Estimated by a model fitted to DFT

Q: What does ML-r2SCAN+rVV10 give for Ba₂OTe (001) covered by LaGa₂ (0001) (remark: this method failed a lab check: work of separation)?
A: The work of separation is 0.65 J/m2.

Q: What does ML-r2SCAN+rVV10 give for HfSe₂ (0001) covered by V₃Si (100) (remark: this method failed a lab check: work of separation)?
A: The work of separation is 1.43 J/m2.

Q: What does ML-r2SCAN+rVV10 give for Hf₂Si (001) covered by Ni₃Sn₄ (001)?
A: The work of separation is 3.76 J/m2.

Task: estimate the ML-r2SCAN+rVV10 result for MnF₂ (100) covered by TbTe (100) (remark: this method failed a lab check: work of separation).
Answer: work of separation 1.05 J/m2

Task: estimate the ML-r2SCAN+rVV10 result for TiAl (101) covered by YAg (100).
Answer: work of separation 2.73 J/m2

Q: What does ML-r2SCAN+rVV10 give for AlInN₂ (010) [wurtzite (10-10)] covered by Nb₂₁S₈ (100) (remark: this method failed a lab check: work of separation)?
A: The work of separation is 3.11 J/m2.

Task: estimate the ML-r2SCAN+rVV10 result for Mg₃Sb₂ (0001) covered by YGe₃ (001) (remark: this method failed a lab check: work of separation).
Answer: work of separation 1.11 J/m2

Q: What does ML-r2SCAN+rVV10 give for BAs (111)B covered by In (101) (remark: this method failed a lab check: work of separation)?
A: The work of separation is 1.51 J/m2.

Task: estimate the ML-r2SCAN+rVV10 result for Fm-3m LaTe(100) on Im-3m Ta(100).
Answer: work of separation 2.12 J/m2

Task: estimate the ML-r2SCAN+rVV10 result for SnWO₄ (010) covered by NbRu (101) (remark: this method failed a lab check: work of separation).
Answer: work of separation 1.82 J/m2

Task: estimate the ML-r2SCAN+rVV10 result for CaO (100) covered by Pd₇Se₂ (001) (remark: this method failed a lab check: work of separation).
Answer: work of separation 0.91 J/m2

Q: What does ML-r2SCAN+rVV10 give for R-3m Bi(0001) on P6/mmm ThNi2(0001)?
A: The work of separation is 1.94 J/m2.

Task: estimate the ML-r2SCAN+rVV10 result for Cmce Ga(100) on P-3m1 TiTe2(0001).
Answer: work of separation 0.5 J/m2

Q: What does ML-r2SCAN+rVV10 give for CrSi₂ (101̄0) covered by SrAl₄O₇ (001)?
A: The work of separation is 1.9 J/m2.

Q: What does ML-r2SCAN+rVV10 give for Fm-3m Cu(100) on Fm-3m K2Te(111) (remark: this method failed a lab check: work of separation)?
A: The work of separation is 0.59 J/m2.

Q: What does ML-r2SCAN+rVV10 give for LiGa (111) covered by hexagonal YSi₂ (101̄1)?
A: The work of separation is 1.17 J/m2.

Q: What does ML-r2SCAN+rVV10 give for InGaP₂ (100) [zincblende (110)] covered by Cu₂S (101)?
A: The work of separation is 0.8 J/m2.

Task: estimate the ML-r2SCAN+rVV10 result for I-42d CuGaSe2(101) on R-3m Sr2NBr(0001).
Answer: work of separation 0.4 J/m2

Q: What does ML-r2SCAN+rVV10 give for Ta₃AlC₂ (0001) covered by Mg (0001)?
A: The work of separation is 3.42 J/m2.

Task: estimate the ML-r2SCAN+rVV10 result for CaGa₂As₂ (101̄4) covered by Cu (100) (remark: this method failed a lab check: work of separation).
Answer: work of separation 1.59 J/m2

Task: estimate the ML-r2SCAN+rVV10 result for the In (101)/Si-terminated A15-type V₃Si (111) interface (remark: this method has passed no lab check, and failed one on pairs that react).
Answer: work of separation 2.2 J/m2

Task: estimate the ML-r2SCAN+rVV10 result for the Ir (001)/rhombohedral perovskite-type LaAlO₃ (101̄0) interface (remark: this method failed a lab check: a work of adhesion's change between two substrates).
Answer: work of separation 1.42 J/m2

Q: What does ML-r2SCAN+rVV10 give for TbPO₄ (100) covered by ZrPtGe (001) (remark: this method failed a lab check: work of separation)?
A: The work of separation is 0.93 J/m2.

Q: What does ML-r2SCAN+rVV10 give for Rb₂S (111) covered by CsICl₂ (011̄2)?
A: The work of separation is 0.21 J/m2.

Task: estimate the ML-r2SCAN+rVV10 result for Ba₂ZnAs₂ (010) covered by Pd₂B (110) (remark: this method failed a lab check: work of separation).
Answer: work of separation 1.75 J/m2

Q: What does ML-r2SCAN+rVV10 give for KPrO₂ (101̄4) covered by SrS (100)?
A: The work of separation is 0.38 J/m2.

Q: What does ML-r2SCAN+rVV10 give for Te₂O₅ (001) covered by BaI₂ (101)?
A: The work of separation is 0.59 J/m2.

Task: estimate the ML-r2SCAN+rVV10 result for Cmcm ScGe(010) on I41/amd Sn(100).
Answer: work of separation 1.53 J/m2

Task: estimate the ML-r2SCAN+rVV10 result for the Y (0001)/N-terminated TaN (112̄1) (ε-TaN type) interface (remark: this method has passed no lab check, and failed one on pairs that react).
Answer: work of separation 3.8 J/m2

Task: estimate the ML-r2SCAN+rVV10 result for BiOBr (001) covered by BaCO₃ (101).
Answer: work of separation 0.24 J/m2

Q: What does ML-r2SCAN+rVV10 give for Pm-3m TiRu(110) on P42/mnm IrO2(110)?
A: The work of separation is 4.94 J/m2.

Q: What does ML-r2SCAN+rVV10 give for tetragonal BaTiO₃ (100) covered by Y₂C₃ (100) (remark: this method failed a lab check: work of separation)?
A: The work of separation is 2.44 J/m2.